Estimates for ideal, clean interfaces

{"formula": "ZrMo₂O₈ (001) on InS (100)", "xc": "ML-predicted r²SCAN+rVV10", "interfacial work of separation [J/m²]": 0.36}
{"formula": "TaTe₄ (100) on Nb₂Se (001)", "xc": "ML-predicted r²SCAN+rVV10", "interfacial work of separation [J/m²]": 0.66}
{"formula": "BaSnO₃ (100) on Y₂Si₂O₇ (110)", "xc": "ML-predicted r²SCAN+rVV10", "interfacial work of separation [J/m²]": 1.58}
{"formula": "Nb₃Au (110) on HgCdTe₂ (100) [zincblende (110)]", "xc": "ML-predicted r²SCAN+rVV10", "remark": "this method failed a lab check: work of separation", "interfacial work of separation [J/m²]": 2.36}
{"formula": "Cu₃Al (100) on CoPt (001)", "xc": "ML-predicted r²SCAN+rVV10", "interfacial work of separation [J/m²]": 3.8}
{"formula": "ZrSi₂ (021) on Au (100)", "xc": "ML-predicted r²SCAN+rVV10", "interfacial work of separation [J/m²]": 2.69}
{"formula": "GeF₂ (011) on BaS (100)", "xc": "ML-predicted r²SCAN+rVV10", "interfacial work of separation [J/m²]": 0.75}
{"formula": "Nb₃Se₄ (101̄0) on Rb₂PtCl₆ (110)", "xc": "ML-predicted r²SCAN+rVV10", "remark": "this method failed a lab check: work of separation", "interfacial work of separation [J/m²]": 1.05}
{"formula": "TiAlN₂ (001) [rock salt (100)] on ScSi (010)", "xc": "ML-predicted r²SCAN+rVV10", "interfacial work of separation [J/m²]": 1.7}
{"formula": "F-43m ZnSe(100) on P21/c NdS2(010)", "xc": "ML-predicted r²SCAN+rVV10", "interfacial work of separation [J/m²]": 0.98}
{"formula": "Pm-3m NbO(110) on Cmcm ZrGe2(021)", "xc": "ML-predicted r²SCAN+rVV10", "interfacial work of separation [J/m²]": 2.42}
{"formula": "Cs (100) on CoPt (001)", "xc": "ML-predicted r²SCAN+rVV10", "interfacial work of separation [J/m²]": 1.33}